# A fitted model's guesses for materials that may not exist (not simulated directly)

We ran ML-HSE06 on the (10-11) surface of Sm3MnGaS7 (P63) (from the bulk band edges) (remark: 4f levels left out) and found that its ionization potential is 5.99 eV. We ran ML-HSE06 on the (001) monoclinic BBeHO5Si surface (P21/c, no. 14) (from the bulk band edges) and found that its ionization potential is 9.41 eV. We ran ML-r2SCAN+rVV10 on the (010) triclinic C18F4Li28N4O10S2Zn surface (P-1, no. 2) (from the bulk band edges) and found that its ionization potential is 4.28 eV. When the (103) orthorhombic MgO3V2 surface (Immm, no. 71) (from the bulk band edges) is calculated with ML-r2SCAN+U, the ionization potential is 2.38 eV. When the (10-1) monoclinic Cl7Pa3S5 surface (P21/m, no. 11) (from the bulk band edges) is calculated with ML-r2SCAN+rVV10, the ionization potential is 5.79 eV. We ran ML-r2SCAN on the (01-15) rhombohedral BBe2F2FrO3 surface (R32, no. 155) (from the bulk band edges) and found that its ionization potential is 7.56 eV. When the (213) surface of Sr2SnGeO6 (I4/m) (from the bulk band edges) is calculated with ML-r2SCAN+U, the ionization potential is 5.91 eV. When the (010) surface of C26H20N2O8 (P-1) (from the bulk band edges) is calculated with ML-r2SCAN+rVV10, the ionization potential is 5.51 eV. We ran ML-HSE06 on the (001) monoclinic P2SnSr2 surface (P21/c, no. 14) (from the bulk band edges) and found that its ionization potential is 3.66 eV. We ran ML-HSE06 on the (001) surface of Sr(OH)2 (Pnma) (from the bulk band edges) and found that its ionization potential is 6.54 eV. We ran ML-HSE06 on the (010) triclinic C11H12N4 surface (P-1, no. 2) (from the bulk band edges) and found that its ionization potential is 5.68 eV. When the (101) triclinic CaMgP2S7 surface (P-1, no. 2) (from the bulk band edges) is calculated with ML-r2SCAN, the ionization potential is 6.52 eV. We ran ML-HSE06 on the (110) surface of Li2CeAs2 (P42/nmc) (from the bulk band edges) and found that its ionization potential is 4.15 eV. When the (11-20) hexagonal AgAsBa2Se surface (P63/mmc, no. 194) (from the bulk band edges) is calculated with ML-r2SCAN+rVV10, the ionization potential is 3.07 eV. When the (001) surface of KSrNb2O6F (Immm) (from the bulk band edges) is calculated with ML-HSE06, the ionization potential is 5.62 eV. When the (001) surface of PCoF5 (C2/c) (from the bulk band edges) is calculated with ML-r2SCAN+U, the ionization potential is 7.55 eV. We ran ML-HSE06 on the (130) orthorhombic BaIn4O7 surface (Cmcm, no. 63) (from the bulk band edges) and found that its ionization potential is 5.92 eV. We ran ML-r2SCAN on the (001) monoclinic Li3NaS2 surface (P21/m, no. 11) (from the bulk band edges) and found that its ionization potential is 4.14 eV. When the (010) orthorhombic Cl3SrTl surface (Pnma, no. 62) (from the bulk band edges) is calculated with ML-HSE06, the ionization potential is 6.87 eV. When the (010) surface of Rb2AgTaS4 (Fddd) (from the bulk band edges) is calculated with ML-r2SCAN+rVV10, the ionization potential is 5.66 eV. We ran ML-HSE06 on the (201) monoclinic As2Ga2H2O10Pb surface (C2/m, no. 12) (from the bulk band edges) and found that its ionization potential is 8.49 eV. We ran ML-HSE06 on the (010) surface of Sr3LaNb6SbO22 (P2221) (from the bulk band edges) and found that its ionization potential is 7.78 eV. We ran ML-HSE06 on the (10-1) monoclinic Ca5Se6Sn surface (C2/m, no. 12) (from the bulk band edges) and found that its ionization potential is 4.72 eV. We ran ML-HSE06 on the (10-12) surface of LaInTeO6 (P-31c) (from the bulk band edges) and found that its ionization potential is 8.22 eV. When the (0001) trigonal AlEuO6Te surface (P312, no. 149) (from the bulk band edges) is calculated with ML-HSE06, the ionization potential is 7.38 eV. We ran ML-HSE06 on the (010) orthorhombic Cu4FeO8Sb surface (Cmmm, no. 65) (from the bulk band edges) and found that its ionization potential is 7.38 eV. We ran ML-r2SCAN+rVV10 on the (20-1) monoclinic CaCuInTe3 surface (Cm, no. 8) (from the bulk band edges) and found that its ionization potential is 4.87 eV. We ran ML-r2SCAN on the (110) tetragonal O5Sr4Zn surface (I4/m, no. 87) (from the bulk band edges) and found that its ionization potential is 3.72 eV. We ran ML-r2SCAN on the (001) surface of Y(CN2)F (Cmcm) (from the bulk band edges) and found that its ionization potential is 5.85 eV. We ran ML-HSE06 on the (102) tetragonal GaGeLiO4 surface (I-4, no. 82) (from the bulk band edges) and found that its ionization potential is 9.04 eV. When the (001) surface of La5Rh2O12 (C2/m) (from the bulk band edges) is calculated with ML-r2SCAN, the ionization potential is 5.03 eV. When the (11-1) monoclinic C12H8Li2O6 surface (P21/c, no. 14) (from the bulk band edges) is calculated with ML-HSE06, the ionization potential is 6.64 eV.